ML estimates for materials that may not exist

With ML-r²SCAN with HSE06 band edges, we obtain for a native lithium interstitial in tetragonal LiRbS in P4/nmm (remark: further charges may be stable) a (+1/0) thermodynamic transition level above the valence band edge of 3.75 eV.

With ML-r²SCAN+rVV10 with HSE06 band edges, we obtain for a Sn(100)/rock salt-type NaCl(110) stack an electron injection barrier of 2.96 eV.